Q: What does ML-r2SCAN+rVV10 with HSE06 band edges give for the YPO4(100)/trigonal Pr2O3(0001) heterojunction, lattice match 3 (remark: 4f levels left out)?
A: The valence band offset Ev(YPO4) − Ev(Pr2O3) is -1.36 eV.

Q: What does ML-r2SCAN+rVV10 with HSE06 band edges give for the MgGeP2(110)/SiC2N4(110) heterojunction?
A: The valence band offset Ev(MgGeP2) − Ev(SiC2N4) is 1.76 eV.

Q: What does ML-HSE06 on a learned potential's paths give for Bi migration by the vacancy mechanism in Bi8CuSi7O28 (space group P1) (charge: 3, path: the easiest)?
A: The barrier height for migration is 1.80 eV.

Task: estimate the ML-r2SCAN+rVV10 result for NiTiO3(0001) covered by cubic LaAlO3(110) (remark: this method failed a lab check).
Answer: W_sep 1.48 J m⁻²

Task: estimate the ML-r²SCAN result for POCl3 (space group I41/a, No. 88) (temperature: 300).
Answer: κL (avg., isotopically pure, 300 K, r2SCAN-BTE) 0.58 W/m·K

Task: estimate the ML-r2SCAN+rVV10 result for AgIn2AlSb2Te2 (space group P-4m2).
Answer: bulk modulus 47.3 GPa

Task: estimate the ML-HSE06 result for the (40-1) CsAg2AuTe2 surface (space group C2/m, No. 12) (from the bulk band edges).
Answer: valence band maximum below the vacuum level 4.55 eV

Q: What does ML-r2SCAN+rVV10 give for amorphous O40Si37Mg23 oxide (remark: a learned potential made the glass)?
A: The energy of formation from the elements is -2.87 eV per atom.

Task: estimate the ML-r2SCAN+rVV10 with HSE06 band edges result for a NbRu(101)/CuBS2(103) Schottky contact (remark: this method failed a lab check).
Answer: Schottky barrier to the conduction band 1.37 eV

Task: estimate the ML-r2SCAN with HSE06 band edges result for Mn incorporated on the Hg sublattice (Mn_Hg) in CuHg2InS4 (space group Pmn21, No. 31) (remark: further charges may be stable).
Answer: ε(0/−1) − Ev 1.10 eV

Task: estimate the ML-r2SCAN+rVV10 result for a neutral Se vacancy (V_Se) in Au2SiSe3 (space group P21/c, No. 14) (Se-rich).
Answer: energy of formation 1.81 eV

Q: What does ML-r²SCAN give for Cd24Zn7VO32 (space group Cm, No. 8)?
A: The bulk modulus is 111 GPa.